Estimates, from a fitted model

Columns: ML-estimated refractive index; ML-estimated incompressibility [GPa]
SrSnSi3O9: 1.63, 121
H8SN2Br6: 1.89, 11.5
Ag8RbK3C6S9: 2.21, 25.3
AlCeBaO4: 1.88, 109
LiSrTeF: 2.13, 42.8
Zr0.5Y0.5O1.893: 2.02, 168
RbBe3IO7: 1.66, 65
Rb2TiF6: 1.46, 24.2
SrH12Br4N2O2: 1.66, 21.0
Ni2CaF6: 1.46, 85
Ti4N2O5: 2.85, 222
RbCuF3 (Pm-3m): 1.65, 54
ReYb2O5: 2.43, 170
TiS2O12H8: 1.63, 23.3
BaLu2Te2S2O14: 1.80, 47.4
SiGe6O10: 1.95, 48.3
NaNOF2: 1.41, 19.4
Ca0.927Eu0.103Mn0.84Mg0.115Fe0.015C2O6: 1.69, 99
NH4NbO3: 1.88, 39.8
InSe6Y3: 2.78, 59
Ir0.2C3.8H4: 1.86, 9.3
Cs2Li6Ag10Se18W3: 2.54, 25.3
Ag2Nb3Cl17: 2.13, 14.4
Rb2Cd2As6Se3O27: 1.69, 41.9